# Approximate values from a learned model for real and hypothetical materials (not first-principles results)

ML-r²SCAN run on BaYAl4 [Immm] finished: shear sound velocity = 3.40 km s⁻¹
ML-r2SCAN+rVV10 run on Cr2SiTe3 [Immm] finished: shear sound velocity = 2.44 km s⁻¹
ML-r²SCAN run on Mg2NdSbO6 [Fm-3m] finished: shear sound velocity = 3.94 km s⁻¹
ML-r²SCAN run on Na3Ag2O4 [Cmcm] finished: shear sound velocity = 2.30 km s⁻¹
ML-r²SCAN run on BeMn4Al3 [P4/mmm] finished: shear sound velocity = 3.83 km s⁻¹
ML-r2SCAN+rVV10 run on Ta3In2Mn2 [R-3m] finished: shear sound velocity = 2.23 km s⁻¹
ML-r²SCAN run on BaLa3In2 [I4/m] finished: shear sound velocity = 1.60 km s⁻¹
ML-r²SCAN run on Ca3Cu6Si2 [Im-3m] finished: shear sound velocity = 2.97 km s⁻¹
ML-r²SCAN run on Y3Zn8 [Immm] finished: shear sound velocity = 2.52 km s⁻¹
ML-r2SCAN+rVV10 run on Ca5Sc3Se8 [R-3m] finished: shear sound velocity = 3.19 km s⁻¹
ML-r²SCAN run on Zr16FeSi7 [I422] finished: shear sound velocity = 3.39 km s⁻¹
ML-r²SCAN run on Fe4Co2SeO4 [P-42m] finished: shear sound velocity = 2.22 km s⁻¹